| Formula | Functional | Remark | Formation energy [eV/atom] |
|---|---|---|---|
| Se₅₉Te₂₂Si₁₆As₃ glass | ML-r2SCAN+rVV10 | a learned potential made the glass | -0.15 |
| amorphous Se70Ge30 oxide | ML-r2SCAN+rVV10 | a learned potential made the glass | -1.27 |
| Ge₃₆As₂₇Se₂₆S₁₁ glass | ML-r2SCAN+rVV10 | a learned potential made the glass | -0.06 |
| amorphous B70Zr15Y10Ni5 oxynitride with 45% N | ML-r2SCAN+rVV10 | a learned potential made the glass | -1.97 |
| B₁₂C₄₆Si₄₂ glass (2.629 g/cm3) | ML-r2SCAN+rVV10 | a learned potential made the glass | 0.22 |
| amorphous As12Te63Se25 | ML-r2SCAN+rVV10 | a learned potential made the glass | 0.09 |
| Te₇₃Sb₂₄Ge₃ glass | ML-r2SCAN+rVV10 | a learned potential made the glass | 0.04 |
| glassy In₇₀Sb₂₅Ge₅ | ML-r2SCAN+rVV10 | a learned potential made the glass | 0.03 |
| glassy Co₇₅Fe₂₀B₅ | ML-r2SCAN | a learned potential made the glass | 0.07 |
| SiO₂-TiO₂-CaO glass (molar ratio 74:19:7) | ML-r2SCAN+rVV10 | a learned potential made the glass | -3.06 |
| Hf₀.₆₅Sc₀.₂₃Si₀.₁₂O₀.₇₅N₀.₇₅ glass | ML-r2SCAN+rVV10 | a learned potential made the glass | -2.63 |
| amorphous Sn69In21Si10 oxide | ML-r2SCAN+rVV10 | a learned potential made the glass | -1.86 |
| amorphous Si59Fe16S25 | ML-r2SCAN+rVV10 | a learned potential made the glass | -0.17 |
| Se₄₄As₃₃Sb₂₃ glass | ML-r2SCAN+rVV10 | a learned potential made the glass | -0.05 |
| B₂O₃-SiO₂-WO₃ glass (molar ratio 41.8:35.5:22.7) | ML-r2SCAN+rVV10 | a learned potential made the glass | -2.54 |
| glassy Co₆₅Ta₁₇Zr₁₄Cu₄ | ML-r2SCAN | a learned potential made the glass | 0.00 |